{"formula": "amorphous As57La43 oxide", "xc": "ML-r2SCAN", "remark": "a learned potential made the glass", "formation energy per atom [eV atom⁻¹]": -2.67}
{"formula": "amorphous Si0.52Al0.42Ti0.06O1.029N0.507", "xc": "ML-r2SCAN", "remark": "a learned potential made the glass", "formation energy per atom [eV atom⁻¹]": -2.32}